| crystal | space group | functional | lowest plasma frequency [eV] |
|---|---|---|---|
| ordered Ca0.5Sr1.5Mg | #123 | ML-r²SCAN | 3.34 |